Surrogate-model predictions for known or invented materials (not simulated directly)

Sc2BeHfP4 (P2/m) was studied in ML-r2SCAN, where its atomization energy per atom equals 5.22 eV/atom.

BCN:H glass (36 at.% B, 10 at.% C, 35 at.% N and 19 at.% H, 2.038 g/cc) was studied in ML-r2SCAN+rVV10 (remark: a learned potential made the glass), where its mean nearest-neighbour bond distance equals 1.466 angstrom.

Within ML-r2SCAN, Ho₂SiO₄S (Pbcm) is found to have a polaron binding energy E_pol (electron) of 149 meV.

BaMg₅Ag₂ (Immm) was studied in ML-r2SCAN, where its hyperbolic window width equals 0.000 eV.

Within ML-r2SCAN+rVV10, CdSnSbAs (Cc) is found to have a Debye temperature from the first moment of the phonon density of states of 244 K.

Within ML-HSE06, Cd₄Ge₂Te₃As₄Se₉ (Cc) is found to have an estimated band gap with SOC of 1.44 eV.

Within ML-r2SCAN, Sr₃Ga₃Si (C2/m) is found to have a net magnetic moment μ of 0.001 μB per atom.

Within ML-r2SCAN, V₃AgSn₃Pd₁₄ (P4/mmm) is found to have a 450 nm reflectance of 58.1 %.

Li2AuIn (Fm-3m) was studied in ML-r2SCAN, where its absorptive part of the interband relative permittivity at 0.75 eV equals 27.4.

Within ML-HSE06, BaTa₃Ag₁₀Te₈Se₆ (R-3m) is found to have an estimated band gap with SOC of 0.12 eV.

Cu₂La₂O₅ (Pna2₁) was studied in ML-r2SCAN, where its largest phonon band gap equals 16 1/cm.

Ga₃Cr₂ (P-1) was studied in ML-r2SCAN, where its minimum Drude plasma frequency over polarization directions equals 1.75 eV.

Within ML-r2SCAN, SrCa₃Cu₂O₆ (Cm) is found to have a linear pressure coefficient of Eg of 0 meV/GPa.

I41/amd BaCu2O2(112) on I-42m Cu2HgGeS4(110) was studied in ML-r2SCAN+rVV10, where its interface dipole equals -1.50 eV.

Within ML-r2SCAN, Zr2Al2Zn5Cr2Ge (I-4m2) is found to have an absorptive part of the interband relative permittivity at 3 eV of 17.7.

Within ML-r2SCAN+rVV10, germanium-antimony-phosphorus-tellurium glass (24 at.% Ge, 50 at.% Sb, 12 at.% P and 14 at.% Te) (remark: a learned potential made the glass) is found to have a mean coordination number (MCN) of 3.2.